Task: estimate the ML-DFT-r2SCAN result for YIrW3O12 (P21) (remark: without LO-TO splitting).
Answer: top zone-centre optical mode 996 cm⁻¹